a-Al0.6Zr0.4O1.24N0.31/4H-SiC stack by ML-r2SCAN with hybrid band edges (remark: a learned potential made the glass; this method failed a lab check) → electron injection barrier 0.42 eV